compound  functional  remark  predicted optical band gap E_g from the Tauc plot [eV]
amorphous Se72Ge16Te12  ML-r2SCAN with HSE06's shift  a learned potential made the glass; this method failed a lab check  1.4
amorphous Na2O-GeO2-ZnO (35.1 mol% Na2O and 9.5 mol% ZnO, balance GeO2)  ML-r2SCAN with HSE06's shift  a learned potential made the glass; this method failed a lab check  3.9
amorphous La2O3-BaO-Y2O3 (43.8 mol% BaO and 6.2 mol% Y2O3, balance La2O3)  ML-r2SCAN with HSE06's shift  a learned potential made the glass; this method failed a lab check  4.5
amorphous SiO2-CaO-SrO (39 mol% CaO and 11 mol% SrO, balance SiO2)  ML-r2SCAN with HSE06's shift  a learned potential made the glass; this method failed a lab check  6.2
amorphous W42Ge41Cu17 oxide  ML-r2SCAN with HSE06's shift  a learned potential made the glass; this method failed a lab check  4.2
amorphous La46Zr29Pd13Hf12 oxide  ML-r2SCAN with HSE06's shift  a learned potential made the glass; this method failed a lab check  4.1
amorphous Ta24Se47Te29  ML-r2SCAN with HSE06's shift  a learned potential made the glass; this method failed a lab check  1.3
amorphous La57Al43 oxide  ML-r2SCAN with HSE06's shift  a learned potential made the glass; this method failed a lab check  5.5
amorphous Fe82Ge18 oxide  ML-r2SCAN with HSE06's shift  a learned potential made the glass; this method failed a lab check  3.9
amorphous ZrO2/Nb2O5-doped HfO2 (15.2 mol% ZrO2 and 8.7 mol% Nb2O5)  ML-r2SCAN with HSE06's shift  a learned potential made the glass; this method failed a lab check  4.4
amorphous Mg53Hf47 oxide  ML-r2SCAN with HSE06's shift  a learned potential made the glass; this method failed a lab check  5.5
amorphous Ge50Se31In19  ML-r2SCAN with HSE06's shift  a learned potential made the glass; this method failed a lab check  0.4